{"compound": "MgRu2Se5", "space_group": "Cmc21, orthorhombic", "method": "ML-r²SCAN+rVV10", "formation enthalpy [eV/atom]": -0.60}
{"compound": "Li2Mg4Ga2Bi2Te7", "space_group": "P3m1", "method": "ML-r2SCAN", "formation enthalpy [eV/atom]": -0.78}